ML estimates for materials that may not exist (not calculations)

1. InSb/In0.0625Al0.625Ga0.3125Sb on ZnTe(001): ML-HSE06 + SOC (remark: this method failed a lab check) conduction band offset of In0.0625Al0.625Ga0.3125Sb with respect to InSb 0.61 eV
2. Li3Hf4O in Cmmm, no. 65, (131) facet: ML-r2SCAN surface formation energy 1.33 J/m2